Formula & Theory & Remark & VBO (first layer − the second layer) [eV] \\
\hline
PbZr$_{0.5}$Hf$_{0.5}$O$_{3}$/SrHf$_{0.75}$Sn$_{0.25}$O$_{3}$ interface (substrate: Sr$_{0.5}$Pb$_{0.5}$Zr$_{0.75}$Ti$_{0.25}$O$_{3}$(001)) & an ML model of a dielectric-dependent hybrid with spin–orbit coupling & this method failed a lab check & 1.33 \\
Ba$_{0.5}$Sr$_{0.5}$TiO$_{3}$/Ba$_{0.5}$Sr$_{0.5}$GeO$_{3}$ interface (substrate: SrTiO$_{3}$(001)) & an ML model of a dielectric-dependent hybrid with spin–orbit coupling & this method failed a lab check & 0.05 \\
PbZr0.5Ti0.5O3/PbHf0.25Ti0.75O3 on NaNbO3(001) & an ML model of a dielectric-dependent hybrid with spin–orbit coupling & this method failed a lab check & -0.07 \\
β-Al$_{0.75}$In$_{0.5}$Ga$_{0.75}$O$_{3}$/β-Al$_{1.25}$Ga$_{0.75}$O$_{3}$ interface (substrate: β-Al$_{0.5}$In$_{0.5}$GaO$_{3}$(001)) & an ML model of a dielectric-dependent hybrid with spin–orbit coupling & this method failed a lab check & 0.23 \\
Sr$_{0.5}$Ca$_{0.5}$SnO$_{3}$/Ba$_{0.5}$Pb$_{0.5}$SnO$_{3}$ interface (substrate: KTa$_{0.25}$Sb$_{0.75}$O$_{3}$(001)) & an ML model of a dielectric-dependent hybrid with spin–orbit coupling & this method failed a lab check & -0.87 \\
PbHf$_{0.75}$Ti$_{0.25}$O$_{3}$/PbZr$_{0.25}$Ti$_{0.75}$O$_{3}$ interface (substrate: Ba$_{0.5}$Sr$_{0.5}$Zr$_{0.75}$Hf$_{0.25}$O$_{3}$(001)) & an ML model of a dielectric-dependent hybrid with spin–orbit coupling & this method failed a lab check & -0.08 \\
SrSnO3/PbHf0.75Ti0.25O3 on Ba0.5Pb0.5SnO3(001) & an ML model of a dielectric-dependent hybrid with spin–orbit coupling & this method failed a lab check & -1.41 \\
β-AlIn0.25Ga0.75O3/β-Al0.75In0.5Ga0.75O3 on β-Al1.5In0.5O3(−201) & an ML model of a dielectric-dependent hybrid with spin–orbit coupling & this method failed a lab check & -0.37 \\
NaTaO$_{3}$/CaTiO$_{3}$ interface (substrate: PbSnO$_{3}$(001)) & an ML model of a dielectric-dependent hybrid with spin–orbit coupling & this method failed a lab check & -0.15 \\
BiScO3/AgNbO3 on PbHfO3(001) & an ML model of a dielectric-dependent hybrid with spin–orbit coupling & this method failed a lab check & -0.16 \\
SrZrO3/Sr0.5Ca0.5Hf0.25Sn0.75O3 on SrTiO3(001) & an ML model of a dielectric-dependent hybrid with spin–orbit coupling & this method failed a lab check & 0.29 \\
SrHfO$_{3}$/PbHfO$_{3}$ interface (substrate: BiInO$_{3}$(001)) & an ML model of a dielectric-dependent hybrid with spin–orbit coupling & this method failed a lab check & -1.20 \\
β-Al0.25In0.5Ga1.25O3/β-Al0.75Ga1.25O3 on β-Ga2O3(−201) & an ML model of a dielectric-dependent hybrid with spin–orbit coupling & this method failed a lab check & 0.47 \\
BaHf0.75Ti0.25O3/LaYO3 on SrTiO3(001) & an ML model of a dielectric-dependent hybrid with spin–orbit coupling & this method failed a lab check & -0.18 \\
PbTiO$_{3}$/KTa$_{0.5}$Nb$_{0.5}$O$_{3}$ interface (substrate: AgNbO$_{3}$(001)) & an ML model of a dielectric-dependent hybrid with spin–orbit coupling & this method failed a lab check & 1.18 \\
β-Al0.5In0.5GaO3/β-Al0.5Ga1.5O3 on β-Al1.25Ga0.75O3(010) & an ML model of a dielectric-dependent hybrid with spin–orbit coupling & this method failed a lab check & 0.24 \\
K0.5Na0.5TaO3/SrSn0.5Ge0.5O3 on Ba0.5Ca0.5TiO3(001) & an ML model of a dielectric-dependent hybrid with spin–orbit coupling & this method failed a lab check & 0.04 \\
β-Al$_{1.5}$In$_{0.25}$Ga$_{0.25}$O$_{3}$/β-AlGaO$_{3}$ interface (substrate: β-Al$_{0.75}$Ga$_{1.25}$O$_{3}$($\bar{2}$01)) & an ML model of a dielectric-dependent hybrid with spin–orbit coupling & this method failed a lab check & 0.09 \\
β-AlIn$_{0.5}$Ga$_{0.5}$O$_{3}$/β-Al$_{0.75}$Ga$_{1.25}$O$_{3}$ interface (substrate: β-Al$_{0.5}$In$_{0.5}$GaO$_{3}$(010)) & an ML model of a dielectric-dependent hybrid with spin–orbit coupling & this method failed a lab check & -0.12 \\
Sr$_{0.5}$Pb$_{0.5}$Zr$_{0.25}$Ti$_{0.75}$O$_{3}$/Y$_{0.5}$Bi$_{0.5}$Sc$_{0.75}$Lu$_{0.25}$O$_{3}$ interface (substrate: LaAl$_{0.25}$Sc$_{0.75}$O$_{3}$(001)) & an ML model of a dielectric-dependent hybrid with spin–orbit coupling & this method failed a lab check & -0.10 \\
La$_{0.5}$Y$_{0.5}$ScO$_{3}$/Ba$_{0.5}$Sr$_{0.5}$Zr$_{0.5}$Ge$_{0.5}$O$_{3}$ interface (substrate: SrTiO$_{3}$(001)) & an ML model of a dielectric-dependent hybrid with spin–orbit coupling & this method failed a lab check & 0.48 \\
β-Al$_{1.25}$In$_{0.25}$Ga$_{0.5}$O$_{3}$/β-Al$_{0.75}$In$_{0.5}$Ga$_{0.75}$O$_{3}$ interface (substrate: β-Al$_{0.25}$In$_{0.25}$Ga$_{1.5}$O$_{3}$(010)) & an ML model of a dielectric-dependent hybrid with spin–orbit coupling & this method failed a lab check & -0.16 \\
Sr$_{0.5}$Ca$_{0.5}$SnO$_{3}$/K$_{0.5}$Ag$_{0.5}$NbO$_{3}$ interface (substrate: SrHf$_{0.75}$Ti$_{0.25}$O$_{3}$(001)) & an ML model of a dielectric-dependent hybrid with spin–orbit coupling & this method failed a lab check & -1.07 \\
β-Al$_{1.25}$Ga$_{0.75}$O$_{3}$/β-Al$_{0.5}$In$_{0.25}$Ga$_{1.25}$O$_{3}$ interface (substrate: β-Ga$_{2}$O$_{3}$(001)) & an ML model of a dielectric-dependent hybrid with spin–orbit coupling & this method failed a lab check & -0.24 \\